Machine-learning estimates, not calculations

Q: What does estimated r2SCAN+rVV10 give for P4/nmm InBi(102) on P42/mnm CoF2(101) (remark: this method failed a lab check: work of separation)?
A: The interfacial work of separation is 0.51 J m⁻².

Q: What does estimated r2SCAN+rVV10 give for a ZrRh3(110)/CuAu(110) junction?
A: The interfacial work of separation is 3.41 J m⁻².

Q: What does estimated r2SCAN+rVV10 give for a scandium monosilicide (111)/strontium sulfide (100) junction (remark: this method failed a lab check: work of separation)?
A: The interfacial work of separation is 0.8 J m⁻².

Task: estimate the estimated r2SCAN+rVV10 result for P4/mmm FeNi(101) on Fm-3m Ir(100).
Answer: interfacial work of separation 5.5 J m⁻²

Q: What does estimated r2SCAN+rVV10 give for a tantalum diboride (10-11)/sodium telluride (111) junction (remark: this method failed a lab check: work of separation)?
A: The interfacial work of separation is 0.67 J m⁻².

Q: What does estimated r2SCAN+rVV10 give for a Ta5N6(0001)/titanium(0001) junction?
A: The interfacial work of separation is 5.23 J m⁻².

Task: estimate the estimated r2SCAN+rVV10 result for a trinickel silicide (100)/scandium dodecaboride (100) junction.
Answer: interfacial work of separation 4.73 J m⁻²

Q: What does estimated r2SCAN+rVV10 give for Pt3Sn(111) deposited on divanadium carbide (110) (ζ-Fe2N type) (remark: this method has passed no lab check, and failed one on pairs that react)?
A: The interfacial work of separation is 3.96 J m⁻².

Q: What does estimated r2SCAN+rVV10 give for a palladium sulfide (110)/ruthenium monosilicide (110) junction?
A: The interfacial work of separation is 2.11 J m⁻².

Q: What does estimated r2SCAN+rVV10 give for Fm-3m Co2MnSi(111) on Pbcn W2C(101)?
A: The interfacial work of separation is 4.96 J m⁻².

Task: estimate the estimated r2SCAN+rVV10 result for a cubic zinc sulfide (110)/calcium iodide (0001) junction.
Answer: interfacial work of separation 0.2 J m⁻²

Q: What does estimated r2SCAN+rVV10 give for Fm-3m Ir2P(111) on Fm-3m Na2Te(110) (remark: this method failed a lab check: work of separation)?
A: The interfacial work of separation is 1.08 J m⁻².

Q: What does estimated r2SCAN+rVV10 give for a Ti8C5(01-12)/bismuth indate (110) junction (remark: this method failed a lab check: work of separation)?
A: The interfacial work of separation is 2.42 J m⁻².

Task: estimate the estimated r2SCAN+rVV10 result for P-31c Ti6O(0001) on R-3m Ba3Nb2O8(0001) (remark: this method failed a lab check: work of separation).
Answer: interfacial work of separation 1.25 J m⁻²

Q: What does estimated r2SCAN+rVV10 give for bismuth(0001) deposited on zirconium disilicide (001) (C49 type) (remark: this method has passed no lab check, and failed one on pairs that react)?
A: The interfacial work of separation is 0.79 J m⁻².

Q: What does estimated r2SCAN+rVV10 give for Fd-3m LuIr2(110) on Pnma GaO2H(100) (remark: this method failed a lab check: work of separation)?
A: The interfacial work of separation is 1.83 J m⁻².

Q: What does estimated r2SCAN+rVV10 give for a copper germanium telluride (010)/calcium cyanamide (01-12) junction (remark: this method failed a lab check: work of separation)?
A: The interfacial work of separation is 0.34 J m⁻².

Task: estimate the estimated r2SCAN+rVV10 result for an aluminum arsenide (100)/AlInAs2(100) [zincblende (110)] junction.
Answer: interfacial work of separation 1.16 J m⁻²

Task: estimate the estimated r2SCAN+rVV10 result for a tantalum disulfide (0001)/zinc telluride (111)A junction (remark: this method failed a lab check: work of separation).
Answer: interfacial work of separation 0.35 J m⁻²

Task: estimate the estimated r2SCAN+rVV10 result for a zirconium(10-10)/ilmenite-type calcium stannate (01-12) junction (remark: this method failed a lab check: work of separation).
Answer: interfacial work of separation 3.4 J m⁻²

Q: What does estimated r2SCAN+rVV10 give for potassium(110) deposited on strontium stannate (001) (orthorhombic perovskite type) (remark: this method failed a lab check: a work of adhesion's change between two substrates)?
A: The interfacial work of separation is 1.4 J m⁻².

Task: estimate the estimated r2SCAN+rVV10 result for a titanium(III) oxide (11-20)/V3B4(001) junction.
Answer: interfacial work of separation 3.62 J m⁻²

Q: What does estimated r2SCAN+rVV10 give for a Ba3SnO(110)/TmTl(100) junction?
A: The interfacial work of separation is 1.21 J m⁻².

Q: What does estimated r2SCAN+rVV10 give for a pentatungsten trisilicide (101)/hexagonal yttrium disilicide (10-11) junction?
A: The interfacial work of separation is 2.9 J m⁻².